orthorhombic Zn2FeO4 in #62 | ML-r2SCAN meta-GGA | predicted VBM–CBM gap 0.40 eV
film of Cu(001) on Ti-ended CaTiO3(010) | ML-r2SCAN+rVV10 with HSE06 band edges | Ec − EF at the interface 0.37 eV